Surrogate-model predictions

Q: What does ML-estimated r²SCAN+rVV10 give for trigonal SrMg2Sb2(0001) with a trigonal ZrTe2(0001) overlayer (remark: this method failed a lab check: work of separation)?
A: The separation work is 0.44 J/m2.

Task: estimate the ML-estimated r²SCAN+rVV10 result for monoclinic Ga2O3(100) with a tetragonal SrHBr(001) overlayer.
Answer: separation work 0.33 J/m2

Task: estimate the ML-estimated r²SCAN+rVV10 result for L12 ScRh3(110) with a hexagonal Nb2GaC(0001) overlayer.
Answer: separation work 5.41 J/m2

Q: What does ML-estimated r²SCAN+rVV10 give for tetragonal Tb2O2Te(101) with an orthorhombic IrGe(001) overlayer (remark: this method failed a lab check: work of separation)?
A: The separation work is 1.37 J/m2.